Estimates for ideal, clean interfaces

Task: estimate the ML-estimated r²SCAN+rVV10 result for Au(100) covered by Ag(100).
Answer: work of separation 2.78 J/m²

Task: estimate the ML-estimated r²SCAN+rVV10 result for Au(001) on B-ended AlB2(0001) (aluminium diboride structure) (remark: this method has passed no lab check, and failed one on pairs that react).
Answer: work of separation 2.12 J/m²

Q: What does ML-estimated r²SCAN+rVV10 give for Cs₂PbCl₆(111) covered by cubic HfO₂(111)?
A: The work of separation is 0.44 J/m².

Task: estimate the ML-estimated r²SCAN+rVV10 result for YCuS₂(001) covered by ScPt(111) (remark: this method failed a lab check: work of separation).
Answer: work of separation 1.22 J/m²

Q: What does ML-estimated r²SCAN+rVV10 give for SrO₂(001) covered by VNi₃(112) (remark: this method failed a lab check: work of separation)?
A: The work of separation is 4.19 J/m².

Q: What does ML-estimated r²SCAN+rVV10 give for the Mo(110)/Si₃N₄(101̄0) (β-silicon nitride structure) interface (remark: this method failed its lab check)?
A: The work of separation is 3.28 J/m².

Q: What does ML-estimated r²SCAN+rVV10 give for DyCl₃(001) covered by Ta₂C(0001) (remark: this method failed a lab check: work of separation)?
A: The work of separation is 1.12 J/m².

Q: What does ML-estimated r²SCAN+rVV10 give for WS₂(0001) covered by cubic C(111)?
A: The work of separation is 0.6 J/m².

Q: What does ML-estimated r²SCAN+rVV10 give for AgGaTe₂(110) covered by PtCoO₂(0001) (remark: this method failed a lab check: work of separation)?
A: The work of separation is 3.06 J/m².

Task: estimate the ML-estimated r²SCAN+rVV10 result for WSi₂(110) covered by Ac(110).
Answer: work of separation 2.47 J/m²

Q: What does ML-estimated r²SCAN+rVV10 give for As(0001) covered by TiSi(110)?
A: The work of separation is 0.98 J/m².

Q: What does ML-estimated r²SCAN+rVV10 give for AgCoO₂(101̄0) covered by SrTl(110) (remark: this method failed a lab check: work of separation)?
A: The work of separation is 1.57 J/m².

Task: estimate the ML-estimated r²SCAN+rVV10 result for R-3m RbSmS2(0001) on R-3m NaYS2(0001).
Answer: work of separation 1.21 J/m²

Task: estimate the ML-estimated r²SCAN+rVV10 result for P-3m1 SrZn2P2(0001) on Fm-3m CaS(100).
Answer: work of separation 0.63 J/m²

Task: estimate the ML-estimated r²SCAN+rVV10 result for Ag(110) covered by IrSi(010).
Answer: work of separation 2.37 J/m²

Task: estimate the ML-estimated r²SCAN+rVV10 result for P63/mmc Lu(10-11) on R-3m HgIn(10-14).
Answer: work of separation 2.57 J/m²

Q: What does ML-estimated r²SCAN+rVV10 give for Ti₃AlC(111) covered by Cu₃Al(100)?
A: The work of separation is 3.57 J/m².

Task: estimate the ML-estimated r²SCAN+rVV10 result for GeAsSe(001) covered by Ni₃Si(110) (remark: this method failed a lab check: work of separation).
Answer: work of separation 2 J/m²

Task: estimate the ML-estimated r²SCAN+rVV10 result for NaBiO₃(0001) covered by Pt(110) (remark: this method failed a lab check: work of separation).
Answer: work of separation 1.76 J/m²

Q: What does ML-estimated r²SCAN+rVV10 give for CdO(100) covered by TaSb₂(001) (remark: this method failed a lab check: work of separation)?
A: The work of separation is 2.33 J/m².

Task: estimate the ML-estimated r²SCAN+rVV10 result for P63/mmc WS2(0001) on Pnma AlO2H(100).
Answer: work of separation 0.24 J/m²

Task: estimate the ML-estimated r²SCAN+rVV10 result for ScNiBi(110) covered by Sb(0001) (remark: this method failed a lab check: work of separation).
Answer: work of separation 0.88 J/m²

Q: What does ML-estimated r²SCAN+rVV10 give for Fm-3m La(110) on Cmc21 Ge2ON2(110) (remark: this method failed a lab check: work of separation)?
A: The work of separation is 3.67 J/m².

Task: estimate the ML-estimated r²SCAN+rVV10 result for Lu(101̄0) covered by NiSi(011).
Answer: work of separation 3.8 J/m²